Estimates for ideal, clean interfaces

When a C15 LuIr2(110)/orthorhombic Cu2SnTe3(010) stack is calculated with surrogate r2SCAN+rVV10, the work of separation is 2.42 J/m².
We ran surrogate r2SCAN+rVV10 on a cubic YMg(110)/rhombohedral NaTmS2(10-14) stack (remark: this method failed a lab check: work of separation) and found that its work of separation is 1.45 J/m².
When the Sc(0001)/TiO2(110) (rutile structure) interface is calculated with surrogate r2SCAN+rVV10 (remark: this method failed a lab check: a work of adhesion's change between two substrates), the work of separation is 3.57 J/m².
When an orthorhombic Pt3Ge2(101)/rhombohedral BaTiF6(10-10) stack is calculated with surrogate r2SCAN+rVV10 (remark: this method failed a lab check: work of separation), the work of separation is 0.29 J/m².
When a hexagonal Ti(10-10)/trigonal TiTe2(0001) stack is calculated with surrogate r2SCAN+rVV10, the work of separation is 2.13 J/m².
We ran surrogate r2SCAN+rVV10 on an orthorhombic Ta5B6(010)/orthorhombic Pt3Ge2(100) stack and found that its work of separation is 4.41 J/m².
When a hexagonal ZrB2(11-20)/MAX-phase Ti2GaN(10-11) stack is calculated with surrogate r2SCAN+rVV10, the work of separation is 3.2 J/m².
We ran surrogate r2SCAN+rVV10 on Pm-3m TmTl(111) on Fd-3m LuRh2(111) and found that its work of separation is 3.78 J/m².
When P6/mmm BaAg5(0001) on Pmn21 Cu2ZnSiS4(110) is calculated with surrogate r2SCAN+rVV10 (remark: this method failed a lab check: work of separation), the work of separation is 0.93 J/m².
We ran surrogate r2SCAN+rVV10 on a bcc Mo(110)/cubic BaF2(110) stack (remark: this method failed a lab check: work of separation) and found that its work of separation is 0.63 J/m².
We ran surrogate r2SCAN+rVV10 on the CuPd(110)/LaInO3(010) (orthorhombic perovskite type) interface (remark: this method failed a lab check: a work of adhesion's change between two substrates) and found that its work of separation is 1.95 J/m².
We ran surrogate r2SCAN+rVV10 on a hexagonal Ti(0001)/fcc Pt(111) stack and found that its work of separation is 6.42 J/m².
When a MAX-phase Zr2InN(0001)/cubic BaSnO3(100) stack is calculated with surrogate r2SCAN+rVV10 (remark: this method failed a lab check: work of separation), the work of separation is 4.24 J/m².
We ran surrogate r2SCAN+rVV10 on a body-centered tetragonal In(101)/rhombohedral SmSI(0001) stack (remark: this method failed a lab check: work of separation) and found that its work of separation is 0.25 J/m².
When a cubic LaNi2(100)/Chevrel-phase Mo3Te4(10-11) stack is calculated with surrogate r2SCAN+rVV10, the work of separation is 2.07 J/m².
When a hexagonal Ta2AlC(0001)/hexagonal Sc5Si3(0001) stack is calculated with surrogate r2SCAN+rVV10, the work of separation is 4.21 J/m².
We ran surrogate r2SCAN+rVV10 on a L21 Co2MnAl(111)/β-KBiS2(11-20) stack (remark: this method failed a lab check: work of separation) and found that its work of separation is 1.96 J/m².
We ran surrogate r2SCAN+rVV10 on the Zn(0001)/LaPO4(001) (monazite type) interface (remark: this method failed a lab check: a work of adhesion's change between two substrates) and found that its work of separation is 0.45 J/m².
When an orthorhombic Sr2Nb2O7(010)/PbFCl-type NdSF(001) stack is calculated with surrogate r2SCAN+rVV10, the work of separation is 0.7 J/m².
We ran surrogate r2SCAN+rVV10 on a L12 HfIr3(100)/cubic HfW2(111) stack and found that its work of separation is 6.8 J/m².
When a cubic Nb3Ge(111)/tetragonal FePt(100) stack is calculated with surrogate r2SCAN+rVV10, the work of separation is 4.76 J/m².
When P6/mmm HfB2(0001) on R-3m NaTmS2(10-14) is calculated with surrogate r2SCAN+rVV10 (remark: this method failed a lab check: work of separation), the work of separation is 2.16 J/m².
We ran surrogate r2SCAN+rVV10 on P42/mnm SnO2(100) on P42/mmc PtS(101) and found that its work of separation is 0.71 J/m².
We ran surrogate r2SCAN+rVV10 on a fluorite ThO2(110)/perovskite CaSnO3(100) stack and found that its work of separation is 1.47 J/m².